# Machine-learning estimates for possibly hypothetical materials

Calculations on BaZr0.75Hf0.25O3/SrZr0.75Ti0.25O3 on SrTiO3(001) with an ML model of a dielectric-dependent hybrid + spin-orbit coupling (remark: this method failed a lab check) yield a hole barrier from the first layer into the second of 0.0 eV.